ML estimates for materials that may not exist (not calculations)

Calculations on monoclinic RbHg$_{5}$Br$_{11}$ (#12) with ML-r²SCAN+rVV10 yield a m$_{h}$ of 2.80 m0.